orthorhombic H5HgLa2O5P3S (Pna21) was studied in ML-r²SCAN+rVV10, where its mean phonon frequency equals 629 cm-1. Within ML-DFT-r2SCAN, monoclinic AgAl3Au3Ba2F3 (P21/m) is found to have a mean phonon frequency of 163 cm-1. Ba5Si3 (I4/mcm) was studied in ML-DFT-r2SCAN, where its mean phonon frequency equals 110 cm-1. orthorhombic Dy2GeO6Pd (Cmcm) was studied in ML-r²SCAN+U, where its mean phonon frequency equals 349 cm-1.